These calculated values have been blurred a little, so none is exact.

According to approximate PBE0, the transition level above valence band (0/-1) for hafnium at the aluminum position adjacent to magnesium at the aluminum position (HfAl–MgAl) in aluminum nitride equals about 5.77 eV.
Evaluating the transition level above valence band (+2/0) for Sn on In's site next to interstitial H in InGaZnO4 (P2/m, an ordered alloy) (remark: at or just beyond a band edge in HSE06) with approximate HSE06 gives about 3.6 eV.
For carbon at the aluminum position adjacent to hydrogen in an interstitial position (C_Al–Hᵢ) in corundum (alumina) (remark: C_Al–H_i(-2) has rearranged away from the named sites; the host may rearrange around C_Al–H_i(-3)), we find the approximate HSE06 transition level above valence band (-2/-3) to be about 6.8 eV.
The transition level above valence band (+2/0) for tin at the gallium position adjacent to a missing gallium atom (SnGa–VGa) in β-gallium oxide (remark: Sn_Ga–v_Ga(+2) can rearrange into a lower defect; the host may rearrange around Sn_Ga–v_Ga(+2); Sn_Ga–v_Ga can rearrange into a lower defect), according to approximate HSE06, is about 1.23 eV.
Checked the approximate PBE0 transition level above valence band (+2/+1) for Hf on Al's site next to Zr on Al's site in wurtzite AlN (P63mc) and got 3.97 eV.
The approximate HSE06 prediction for the transition level above valence band (+1/0) of B on Si's site next to interstitial Na in alpha-quartz SiO2 (P3221) is about 1.34 eV.
Q: What is the approximate HSE06 transition level above valence band (-2/-3) for beryllium at the silicon position adjacent to scandium at the silicon position (BeSi–ScSi) in 4H-silicon carbide (remark: Be_Si–Sc_Si can rearrange into a lower defect)? A: about 2.22 eV.
In approximate r2SCAN, the transition level above valence band (-2/-3) associated with carbon at the nitrogen position adjacent to a missing boron atom (CN–VB) in boron nitride (F4̄3m) (remark: C_N–v_B(-3) may not be converged; C_N–v_B can rearrange into a lower defect) is about 3.9 eV.
The transition level above valence band (0/-1) for Ti on Hf's site in HfO2 (Pca21), according to approximate HSE06, is 3.67 eV.
Method: approximate HSE06; property: transition level above valence band (-2/-4); structure: interstitial O next to interstitial O in cubic Y2O3 (Ia-3) (remark: O_i–O_i(-4) is lower with its parts further apart); value: 2.88 eV.
Evaluating the transition level above valence band (+1/0) for a substitutional carbon atom adjacent to nitrogen in an interstitial position (C_Si–Nᵢ) in silicon with approximate HSE06 gives about 0.53 eV.
Approximate r2SCAN puts the transition level above valence band (-1/-2) for boron at the silicon position adjacent to magnesium at the silicon position (BSi–MgSi) in 4H-silicon carbide (remark: B_Si–Mg_Si can rearrange into a lower defect) at about 0.26 eV.
